Surrogate-model predictions for possibly hypothetical materials.

Crystal; Symmetry; Functional; Formation energy [eV/atom]
cubic LuMgCu4; F-43m; ML-DFT-r2SCAN; -0.24
La2In2Au2C4O15; P-1; ML-r²SCAN+rVV10; -1.90
rhombohedral RbLi6ThO6; R-3m; ML-DFT-r2SCAN; -2.37
triclinic K2Pt3SnCl12; P-1; ML-DFT-r2SCAN; -1.14